{"formula": "Rb₂KAu₃As₂", "sg": "No. 166", "xc": "ML-HSE06", "predicted band gap Eg [eV]": 1.62}
{"formula": "CuIn2S4", "sg": "I-4", "xc": "ML-r2SCAN, from the Fermi surface", "average plasma frequency [eV]": 2.23}
{"formula": "FeCu₇Sn₇Sb", "sg": "No. 44", "xc": "ML-r2SCAN, from the Fermi surface", "average plasma frequency [eV]": 4.57}
{"formula": "SrZrO₃/La₀.₅Y₀.₅LuO₃ heterostructure, pseudomorphic on Ba₀.₅Pb₀.₅TiO₃(001)", "xc": "an ML model of a dielectric-dependent hybrid + SOC", "remark": "this method failed a lab check", "band offset CBM(second layer) − CBM(first layer) [eV]": 1.66}
{"formula": "MgMnN₂", "sg": "No. 194", "case": "vacancy on the Mg sublattice (VMg)", "xc": "ML-HSE06", "remark": "further charges may be stable", "charge-state transition level (−/0) referenced to the VBM [eV]": 0.16}
{"formula": "amorphous Ge30Se39Te31", "xc": "ML-r2SCAN+rVV10", "remark": "a learned potential made the glass", "energy of formation [eV atom⁻¹]": -0.08}
{"formula": "Co₇Br₃", "sg": "No. 12", "xc": "ML-r2SCAN", "ΔHf [eV atom⁻¹]": -0.04}
{"formula": "a-AsPSe (atomic ratio As:P:Se = 10:5:85)", "xc": "ML-r2SCAN+rVV10", "remark": "a learned potential made the glass", "mass density (ρ) [g/cm^3]": 4.16}
{"formula": "a-In₃₀.₃Sn₅.₂Mg₄.₄O₆₀.₂", "xc": "ML-r2SCAN+rVV10", "remark": "a learned potential made the glass", "energy of formation [eV atom⁻¹]": -1.87}
{"formula": "NaNdTi₂O₆", "sg": "No. 2", "xc": "ML-HSE06", "remark": "4f levels left out", "predicted band gap Eg [eV]": 4.85}
{"formula": "DyHf3N4", "sg": "Cmmm", "case": "(100) surface", "xc": "ML-r2SCAN", "γ_surf [J m-2]": 1.54}
{"formula": "LiBaCoF₆", "sg": "No. 14", "case": "at T = 300 K", "xc": "ML-r2SCAN+U", "isotopically pure lattice thermal conductivity [W/m·K]": 1.19}
{"formula": "Ca₂MgPd₂", "sg": "No. 71", "case": "(001) face", "xc": "ML-PBEsol", "E_vac − EF [eV]": 2.44}
{"formula": "TcIrAl₃", "sg": "No. 107", "case": "(001) face", "xc": "ML-RPBE", "Cl adsorption energy (RPBE) [eV]": -1.63}
{"formula": "fcc aluminum", "case": "isolated Mo solute atom", "xc": "ML-r2SCAN", "E_sol relative to the pure solute element [eV]": -0.88}
{"formula": "Cd4Te3Se", "sg": "Pmm2", "case": "As on Se's site", "xc": "an ML model of the study of a defect (r2SCAN+rVV10, against HSE06's band edges, with one trapped carrier's self-interaction removed)", "remark": "further charges may be stable", "E_f(defect) at EF = (EV + EC)/2 for the most favorable chemical potentials [eV]": 0.52}
{"formula": "zinc oxysulfate (Zn₃O(SO₄)₂)", "sg": "No. 11", "case": "substitutional C on the O site (CO)", "xc": "ML-DD-RSH-CAM", "remark": "further charges may be stable", "charge-state transition level (0/+) referenced to the VBM [eV]": 4.16}
{"formula": "RbKNaTlF₆", "sg": "No. 4", "case": "(101) face", "xc": "ML-r2SCAN", "IP [eV]": 7.04}
{"formula": "C6H6BiCl4N3", "sg": "P-1", "xc": "ML-r2SCAN+rVV10", "mh* [mₑ]": 5.0}
{"formula": "MoAs2O6", "sg": "P21/m", "xc": "ML-r2SCAN", "ΔHf [eV atom⁻¹]": -1.58}
{"formula": "Sr3AlP3", "sg": "Cmce", "case": "Tb on Sr's site", "xc": "ML-r2SCAN+rVV10 with HSE06 band edges", "remark": "further charges may be stable; 4f levels left out", "charge-state transition level (0/+) referenced to the VBM [eV]": 1.77}
{"formula": "MgGe2O4", "sg": "P2", "xc": "ML-r2SCAN+U", "mh* [mₑ]": 1.69}
{"formula": "FeNb₆", "sg": "No. 139", "case": "(107) face", "xc": "ML-r2SCAN", "E_vac − EF [eV]": 4.36}
{"formula": "GaGe₂AsSe₅", "sg": "No. 8", "xc": "ML-r2SCAN", "mh* [mₑ]": 0.65}
{"formula": "RbNb3O8", "sg": "P21/m", "xc": "ML-r2SCAN", "remark": "without LO-TO splitting", "highest phonon wavenumber at q = 0 (without LO–TO splitting) [cm^-1]": 949}
{"formula": "Mn₃Nb(PO₄)₄", "sg": "No. 1", "case": "Mn vacancy hopping, ion charge: 2, path: the easiest", "xc": "ML-HSE06 on a learned potential's paths", "diffusion barrier [eV]": 1.27}
{"formula": "Si0.21875Ge0.78125/Zn0.375Cd0.625S on Si(001)", "xc": "ML-HSE06 + SOC", "remark": "this method failed a lab check", "band offset CBM(second layer) − CBM(first layer) [eV]": -0.36}
{"formula": "Ti₂AgN₃", "sg": "No. 65", "case": "migration of the Ag interstitial, ion charge: 1, path: the easiest", "xc": "ML-HSE06 on a learned potential's paths", "diffusion barrier [eV]": 0.41}
{"formula": "Rh₂Tc", "sg": "No. 139", "case": "(110) face", "xc": "ML-r2SCAN", "E_vac − EF [eV]": 4.81}
{"formula": "KCl (100)/BaSnO₃ (110) heterostructure", "xc": "ML-r2SCAN+rVV10 with HSE06 band edges", "band offset VBM(film) − VBM(substrate) [eV]": -0.45}
{"formula": "Y₂PtIn₃", "sg": "No. 25", "xc": "ML-PBEsol", "room-temperature resistivity [μΩ·cm]": 35.0}
{"formula": "TiSn2GeO6", "sg": "R3m", "case": "(11-20) surface, from the bulk band edges", "xc": "ML-r2SCAN", "IP [eV]": 5.73}